Compound, Space group, Functional, Permittivity at 633 nm (ε2)
BaSrCa, Cm, ML-DFT (r2SCAN), 6.8
Sc4CoCu3, P4/mmm, ML-DFT (r2SCAN), 9.0